Estimates, from a fitted model

# ML-estimated elastic constant C11 [GPa]; ML-estimated melting point [kelvin]; ML-estimated bulk modulus [GPa]; ML-estimated room-temperature thermal conductivity [W/(m K)]; ML-estimated shear modulus G [GPa]
CaIF | 66 1100 24 2.33 15.1
HRhO$_2$ | 305 1400 180 12.0 79
AlVO$_4$ (aluminum orthovanadate) | 253 1500 120 4.45 68
PbMg$_{0.6}$Nb$_{0.4}$O$_3$ | 173 1500 110 1.52 59
Ce$_{0.1}$Gd$_{0.9}$ | 62 1400 36 5.8 21.3
cubic Fe$_{2.3}$Ni$_{1.7}$ (#225) | 175 1500 150 69 56
K$_{0.24}$Na$_{2.76}$Sb | 41.3 1000 22 1.44 13.7
EuNO4 | 113 950 67 3.81 27.4
CeRu4Ge12 | 218 1400 130 2.71 73
Cd$_{0.4}$Zn$_{0.6}$O | 178 1800 130 11.8 33.6
YCoGa | 144 1400 90 6.8 47.7
SrHfO2 | 290 2400 150 4.55 89
Ba$_{0.99}$Pt$_{0.01}$ | 14.1 980 9 14.5 5.3
GaCu$_3$ | 154 1100 130 126 45.8
Ni$_{0.08}$Pt$_{0.92}$ | 347 1800 280 53 73
Cs2Si3Mo15O10 | 291 1900 150 7.8 77
RbNaSeO$_4$ | 55 940 30 1.35 16.2